Sample: BaIn2Si2 (I4/mmm, #139). Known ML-estimated lattice parameter c: 11.17 Å.

The ML-estimated c-axis lattice constant of MnSrF6 (R-3) is usually quoted as 7.81 angstroms.